Task: estimate the ML-r2SCAN+rVV10 result for bilayer BiGeI (remark: this method failed a lab check).
Answer: W_sep 0.251 J m-2